Output of a DFT surrogate for possibly hypothetical materials

BaZrP in P-62m, vacancy-mediated Zr self-diffusion, path: the easiest
functional: ML-r2SCAN on a learned potential's paths
migration barrier: 1.80 eV

Th2ScAsN2S in R3m
functional: ML-r2SCAN
enthalpy of formation: -2.03 eV atom⁻¹